Machine-learning estimates, not calculations

formula	symmetry	case	theory	migration barrier [eV]
monoclinic hafnium dioxide	-	Pd diffusing interstitially, q = +2	ML-predicted r2SCAN	3.66
rutile titania	-	Sb diffusing interstitially, q = -1	surrogate HSE06	1.09
4H-carborundum	-	O diffusing interstitially, q = +2	estimated HSE06	3.25
rhombohedral yttrium oxide fluoride	-	Pd diffusing interstitially, q = 0	surrogate HSE06	1.35
MgO	Fm-3m	Ag migration by the interstitial mechanism, rock-salt, charge 0	estimated r2SCAN	0.39